Machine-learning estimates, not calculations

The 1NN complex of one Li atom in place of a host Si atom with substitutional F on the Si site in 3C-SiC [F-43m] was studied in ML-predicted HSE06, where its binding energy (positive if they attract) (between neutral defects) equals 3.8 eV.
The nearest-neighbour configuration of one Sr atom in place of a host Si atom and substitutional P on the Si site in zircon, ZrSiO4 was studied in ML-predicted HSE06, where its complex binding energy, P_Si(+1) + Sr_Si(+2) → P_Si–Sr_Si(+3) equals -0.14 eV.
Within ML-HSE06, Ge on In's site next to Mn on Zn's site in InGaZnO4 [P2/m] (an ordered alloy) is found to have a binding energy (positive if they attract) (Fermi level at the valence band's top) of -0.65 eV.
Within ML-HSE06, Ca at a Zn site next to Na replacing a Zn atom in wurtzite ZnO is found to have a binding energy (positive if they attract) (between neutral defects) of 0.08 eV.
The Al_Ga-C_i complex in GaSb-I was studied in ML-predicted HSE06, where its charge-neutral pair binding energy equals 0.37 eV.
The Br_S-Y_Mo complex in 2H-MoS2 [P63/mmc] was studied in ML-estimated HSE06, where its complex binding energy with E_F at mid-gap equals 1.07 eV.
Within surrogate HSE06, one Cr atom in an interstitial position adjacent to the Zr_Si substitutional defect in α-quartz SiO2 is found to have a neutral complex dissociation energy of 0.64 eV.
Within ML-predicted HSE06, Br on O's site next to interstitial N in A-La2O3 is found to have a binding energy (positive if they attract) (Br_O(+1) + N_i(+4) → Br_O–N_i(+5)) of -0.1 eV.
A single Co interstitial next to a vacant Ga site in zinc-blende GaAs [F-43m] was studied in estimated HSE06, where its pair binding energy for a Fermi level at the conduction band's bottom equals 1.58 eV.
Substitutional W on the Zr site as a nearest neighbour of P substituting for O in baddeleyite (ZrO2) was studied in ML-HSE06, where its energy gain upon P_O(-1) + W_Zr(+1) → P_O–W_Zr(0) equals 1.03 eV.
Within ML-HSE06, a complex of a Ca_Y substitution and a Zn_Y substitution in bixbyite Y2O3 is found to have a pair binding energy at total charge -4 of -0.62 eV.
Cl substituting for O next to Si replacing an O atom in rhombohedral LaAlO3 [R-3c] was studied in estimated HSE06, where its reaction energy gain for Cl_O(+1) + Si_O(0) → Cl_O–Si_O(+1) equals 0.49 eV.